CaRhSn in P213, neutral Ca vacancy, Ca-rich | ML-r²SCAN | formation energy E_f: 2.97 eV
In1 N2 O1 Tm1 Zn1 in Cc | ML-r²SCAN | bulk modulus B: 146 GPa
Ba3 Mg1 O1 in Pm-3m | ML-r²SCAN | formation energy per atom: -1.13 eV atom⁻¹
Be9Zn6Cu2Rh in Fddd | ML-r²SCAN | bulk modulus B: 131 GPa
Bi1 K1 Mo1 O5 in P4/nmm, (1 1 1) facet | ML-r²SCAN | surface energy σ: 0.28 J m⁻²
K3CuSnSi3 in Pmn21, K vacancy, in the growth that favours it most | ML-r2SCAN with HSE06 band edges (remark: further charges may be stable) | ΔH_f (E_F = E_VBM + E_g/2): 0.79 eV
Ge/MgSTe (Te content 6.25%) heterojunction, coherently strained to (110)-oriented Si0.71875Ge0.28125 | ML-HSE06 + spin-orbit coupling (remark: this method failed a lab check) | band offset CBM(second layer) − CBM(first layer): 0.36 eV
Al1 As2 B1 Ba4 F2 P2 in Pnma, at 300 kelvin | ML-r²SCAN | isotopically pure lattice thermal conductivity: 2.22 W/(m·K)
Lu5 Pt9 Sn4 Zn1 in I-4 | ML-r²SCAN | formation energy per atom: -1.05 eV atom⁻¹
Bi1 Hf1 Ta2 Ti6 in P21/m | ML-r²SCAN | bulk modulus B: 118 GPa
Si1 Ta2 in I4/mcm, (3 3 2) facet | ML-r2SCAN+rVV10 | WF: 4.46 eV
Cr3 Mo3 Re4 Ta4 in I4/mmm | ML-r²SCAN | estimated band gap: 0.00 eV
amorphous SiO2/HfO2 with an oxide layer of 75% Lu and 25% Mo | ML-r²SCAN (remark: a learned potential made the glass; this method failed a lab check; the HfO2 is largely crystalline) | threshold-voltage change (ΔV_TH): -0.153 V
Cu2 Li1 Mn6 O15 Sr3 in P-1 | ML-r2SCAN+U | bulk modulus B: 115 GPa
glassy S-Ge-Ga (31 at.% Ge and 11 at.% Ga, balance S) | an ML model of a learned potential | ρ_mass: 3.29 g/cm^3
Bi2 O12 Rb2 V2 W1 in C2/c, (1 0 0) facet | ML-PBEsol | surface energy σ: 0.31 J m⁻²
Ga1 Si7 Zr16 in I422 | ML-r²SCAN | modulus of rigidity (G): 82 GPa
B1 Cd2 Rh2 in Cmcm | ML-r²SCAN | modulus of rigidity (G): 55 GPa
Al2 Ba1 Te4 in P42/mmc | ML-r²SCAN (remark: without LO-TO splitting) | ω_max(Γ): 367 cm-1
Bi2 Hf1 Pd1 Se6 in P21/c, diffusion of interstitial Hf, ion charge: 1, path: the easiest | ML-r2SCAN+rVV10 on a learned potential's paths | migration energy barrier: 1.33 eV
ZnSTe (Te content 31.25%)/Al0.5625Ga0.4375As0.75P0.25 heterojunction, coherently strained to (001)-oriented Ge | ML-HSE06 + spin-orbit coupling (remark: this method failed a lab check) | band offset VBM(first layer) − VBM(second layer): -0.23 eV
Cl2 Cu1 Ge1 in P63mc | ML-r2SCAN and r2SCAN+rVV10 | static relative permittivity: 8.8
Ia-3 Sc2O3(100)/I41/a ZrSnO4(001) stack | ML-r2SCAN+rVV10 (remark: this method failed a lab check) | work of separation (WoS): 1.70 J m⁻²
O4 W1 Zn2 in C2/c, Ni-for-W substitution | ML-r2SCAN with HSE06 band edges (remark: further charges may be stable) | (-1/0) defect level above the top of the valence band: 0.24 eV